Approximate values: calculated results with some random noise added.

Within approximate r2SCAN, the impurity segregation energy (interface minus bulk Si0.5Ge0.5) for the Si0.5Ge0.5/Si(001) heterojunction with Cl incorporated interstitially at the interface (1.69×10¹⁴ per cm²) (remark: the alloy is an ordered stand-in) comes to about 0.02 eV.
With exchange and correlation described by approximate HSE06, the impurity segregation energy (interface minus bulk Si0.5Ge0.5) for the Si0.5Ge0.5/Si(110) heterojunction with Cl incorporated interstitially at the interface (1.19×10¹⁴ per cm²) (remark: the alloy is an ordered stand-in) is 0.1 eV.
Here the impurity segregation energy (interface minus bulk In0.5Ga0.5As) for Cl as an interstitial at the interface of In0.5Ga0.5As on InP(001) (1.43×10¹⁴ per cm²) (remark: a nearly equal site gives another shift) is given by approximate r2SCAN as 0.19 eV.
The approximate r2SCAN value of the impurity segregation energy (interface minus bulk AlAs) for AlAs on GaAs(001) with Cu incorporated interstitially at the interface (1.56×10¹⁴ per cm²) is about -0.1 eV.
